Estimated by a model fitted to DFT

With ML-predicted hybrid DFT (HSE06), we obtain for vacancy-mediated O diffusion on the C sublattice in cubic CSi (#216) (3C, 2- charge state) a migration barrier of 4.22 eV.